Within ML-r2SCAN, a pair of Ge_Mn and Mn_Ge antisite defects in La4MnCuGe4Pd4 (Cm) (charge: 0) is found to have an energy required to interchange two atoms on nearby lattice sites of 0.64 eV.

A pair of Ag_Sn and Sn_Ag antisite defects in Ag6AuSn2 (C2/c) (charge: 0) was studied in ML-r2SCAN, where its energy required to interchange two atoms on nearby lattice sites equals 0.02 eV.